These calculated values have been blurred a little, so none is exact.

For reference, the approximate r2SCAN (VASP, relaxed) shift of the electron barrier for P substituting for Ge in the amorphous layer at the Ti₀.₅₀(Si,Ge)0.50/Si₀.₅Ge₀.₅ interface (site 3, coordinated by 4 Ti, 2 Ge and 1 Si, sample 4) is -0.1 eV.
Approximate r2SCAN predicts the unrelaxed work of separation for a crystalline TaZrC₂ gate electrode on HfO₂, with 2 O/nm² at the interface (remark: a learned potential made the glass) to be about 3.5 J/m².
Checked the approximate HSE06 top of the highest hop in which the guest moves for migration of the Y_Ga–V_Ga pair in β-gallium oxide (#12, q=-3) (remark: r2SCAN's barrier changed by +0.34 eV from the smaller supercell to the larger, so it may not be converged in the cell's size; In r2SCAN a form with the empty site further from the guest, or the host further rearranged, lies up to 0.2 eV below the lowest compact form) and got about 1.20 eV.
The short answer is that the approximate r2SCAN+rVV10 with HSE06 band edges electron barrier for Co(0001) on top of BaO-terminated BaTiO₃(001) (cubic perovskite type) (remark: the interface didn't stay intact) is 1.41 eV.
Question: For the In₀.₆₂₅Ga₀.₃₇₅As–InP heterointerface on GaAs₀.₅₆₂₅Sb₀.₄₃₇₅(110), what is the hole barrier from the first layer into the second in approximate HSE06 + spin-orbit coupling? Answer: about 0.6 eV.
System: monolayer MoSe₂ stacked on monolayer HfNBr (remark: this method failed a lab check: barrier for holes); functional: approximate r2SCAN+rVV10 with HSE06 band edges; hole barrier from the lower sheet into the upper: about -1.30 eV.
Approximate HSE06 + spin-orbit coupling predicts the electron barrier from the first layer into the second for the In₀.₈₁₂₅Ga₀.₁₈₇₅P–In₀.₆₂₅Ga₀.₃₇₅As heterointerface on InP(001) to be about -0.4 eV.
Approximate r2SCAN+rVV10 with HSE06 band edges puts the hole barrier from the lower sheet into the upper for monolayer CdBr₂ stacked on monolayer LaOI (remark: this method failed a lab check: barrier for holes) at 1.0 eV.
At the approximate r2SCAN level, the transition level above valence band (-3/-4) for the Li_Be–V_O complex in wurtzite beryllium oxide (#186) (remark: Li_Be–v_O(-3) is lower with its parts further apart; some electrons of Li_Be–v_O(-4) may be the host's own; Li_Be–v_O(-4) has rearranged away from the named sites; Li_Be–v_O(-4) may not be converged) is about 7.6 eV.
Approximate r2SCAN+rVV10 with HSE06 band edges puts the electron barrier from the lower sheet into the upper for monolayer MoSeTe stacked on monolayer WSeS at 0.7 eV.
For reference, the approximate r2SCAN activation energy of diffusion for migration of the Re_Rh–V_Rh pair in fcc rhodium (#225) is 4.40 eV.
Within approximate r2SCAN+rVV10 with HSE06 band edges, the conduction offset (film less substrate) for the BaTiO₃(112̄0) [R3m]/InSb(110) [F4̄3m] interface comes to 0.4 eV.
As for the Si_Sc–V_Sc complex in cubic scandium oxide (#206), the binding energy (positive if they attract) (between neutral defects) with approximate HSE06 comes out at about 4.19 eV.
Applied to S in place of Ge or Si at the interface of Si on Si0.75Ge0.25(001) (1.66×10¹⁴ per cm²) (remark: the alloy is an ordered stand-in), approximate HSE06 gives the segregation energy (from the interior of Si) as 0.0 eV.
Approximate r2SCAN+rVV10 with HSE06 band edges predicts the conduction offset (film less substrate) for Pm-3m SrTiO3(100) on P4/nmm NdOCl(001) (remark: 4f levels left out) to be about -0.6 eV.
At the approximate HSE06 level, the transition level below conduction band (+1/0) for the P_Si–Ti_Hf complex in zircon-type hafnium silicate is 4.11 eV.
Within approximate r2SCAN, the activation energy of diffusion for migration of the Mo_Ti–V_Ti pair in hcp titanium (#194) comes to about 2.3 eV.
With exchange and correlation described by approximate r2SCAN+rVV10 with HSE06 band edges, the hole barrier from the lower sheet into the upper for BiOCl on WTe2 (remark: unreliable, as it has next to no gap; this method failed a lab check: barrier for holes) is about 3.77 eV.
